Predictions of a model fitted to DFT for materials that may not exist (not first-principles results)

Calculations on amorphous Hf49Ta30La16Co5 oxide with ML-r²SCAN+rVV10 (remark: a learned potential made the glass) yield a ρ of 8.34 g/cm3.
With ML-DFT-r2SCAN, we obtain for a HfN/ZnS(001) Schottky junction an interface energy E_int of 0.43 J/m^2.
Calculations on Rb₃Sc₂PuS₆ [C2/m, no. 12] with ML-r²SCAN+rVV10 yield a hole eff. mass of 21.2 m₀.
Calculations on the (131) surface of Y4Pt9Ga24 [C2/m] with ML-DFT-r2SCAN yield a work function of 4.16 eV.
Calculations on amorphous Se69W31 oxide with ML-DFT-r2SCAN (remark: a learned potential made the glass) yield a low-frequency dielectric constant of 12.3.
With ML-DFT-r2SCAN, we obtain for MgPd₂Sn₂ [P4/mbm, no. 127] a predicted E_gap of 0.00 eV.
With ML-r²SCAN+rVV10, we obtain for TeSeO₄ [Pbam, no. 55] a hole eff. mass of 1.98 m₀.
With ML-r²SCAN with HSE06 band edges, we obtain for Sb_Ge in Ru₂Ge₃ [Pbcn, no. 60] (remark: further charges may be stable) a (+1/0) donor level above the valence band of 0.85 eV.
With ML-r²SCAN with hybrid band edges, we obtain for amorphous Y0.7Al0.3O1.09N0.27 on monolayer MoTe2 (remark: a learned potential made the glass; this method failed a lab check) an electron injection barrier of 2.49 eV.
Calculations on a Mg(101̄0) (P6₃/mmc) contact on CeO₂(111) (Fm3̄m) with ML-r²SCAN+rVV10 with HSE06 band edges (remark: this method failed a lab check) yield a Schottky barrier height for electrons of 0.74 eV.
Calculations on La3Au on amorphous ZrO2 with ML-DFT-r2SCAN (remark: a learned potential made the glass) yield a work of separation with slabs frozen at the interface geometry of 3.77 J/m^2.
With ML-r²SCAN on a learned potential's paths, we obtain for Bi hopping between interstitial positions in BiNO₄ [I4₁/amd, no. 141] (ion charge: 3, path: the easiest) a migration barrier E_m of 0.84 eV.
Calculations on antimonic oxide [P2₁, no. 4] with ML-DFT-r2SCAN yield a hole eff. mass of 5.8 m₀.
Calculations on RbYMgBr₆ [P3̄1c, no. 163] with ML-r²SCAN+rVV10 yield an E_f of -1.98 eV atom⁻¹.
With ML-DFT-r2SCAN, we obtain for BaPdAs [P-6m2] an E_f of -1.07 eV atom⁻¹.
Calculations on interstitial N in C9H8ClN9O6 [Ama2] (in the growth that favours it most) with ML-r²SCAN with HSE06 band edges (remark: further charges may be stable) yield a defect formation enthalpy with the Fermi energy at midgap of 2.76 eV.
With ML-DFT-r2SCAN, we obtain for the (100) face of PrSiP₃ [Pna2₁, no. 33] a γ_surf of 0.74 J/m^2.
Calculations on the (101) face of Ru₂GeGa [P4/mmm, no. 123] with ML-DFT-r2SCAN yield a γ_surf of 1.90 J/m^2.
With ML-r²SCAN with hybrid band edges, we obtain for the amorphous Zr₀.₇Be₀.₃O₁.₇/single-layer WS₂ heterojunction (remark: a learned potential made the glass; this method failed a lab check) an electron injection barrier of 1.74 eV.
Calculations on an AuSn(101̄1) (P6₃/mmc) contact on Ba₂SnO₄(001) (I4/mmm) with ML-r²SCAN+rVV10 with HSE06 band edges (remark: this method failed a lab check) yield a Schottky barrier height for electrons of 1.51 eV.
With ML-r²SCAN+rVV10, we obtain for amorphous In54Ti25Zn21 oxide (remark: a learned potential made the glass) an E of 108 GPa.
With ML-DFT-r2SCAN, we obtain for amorphous Ti86Al14 oxide (remark: a learned potential made the glass) a low-frequency dielectric constant of 27.5.
With ML-DFT-r2SCAN, we obtain for Nb₆Ir₇Ga₁₆ [Fm3̄m, no. 225] a ρ(300 K) of 128 micro-ohm cm.
With ML-DFT-HSE06, we obtain for In on Cd's site in MgCdSn2AsN3 [P-1] (remark: further charges may be stable) a (0/−1) acceptor level above the valence band of 1.29 eV.